Estimated by a model fitted to DFT

At the surrogate r2SCAN+rVV10 level, hexagonal AuSn(10-10)/cubic PtP₂(100) (remark: this method failed a lab check: work of separation) shows a work of separation of 1.63 J/m².